These calculated values have been blurred a little, so none is exact.

As for a Pt(111) contact to ML PtSe2, the unrelaxed work of separation with approximate r²SCAN+rVV10 comes out at 0.9 J/m².
Result for 1L-TiNBr/1L-Bi2Te2S (remark: unreliable, as it has next to no gap; this method failed a lab check: barrier for holes), approximate r²SCAN+rVV10 with HSE06 band edges level, hole barrier from the lower sheet into the upper: about 1.0 eV.
Entry for F migration by the vacancy mechanism in ZrO2 (P42/nmc, tetragonal, on O's site, paired with a vacancy of O, charge +1) (remark: At the highest saddle the closed shell isn't the lowest electronic state): approximate r²SCAN migration barrier (within the (0 0 1) plane) = 1.57 eV.
The approximate r²SCAN+rVV10 with HSE06 band edges data give the valence offset (film less substrate) for Ba3V2O8(0001) (R-3m) on a CaPdF6(01-12) (R-3) substrate as about 3.10 eV.
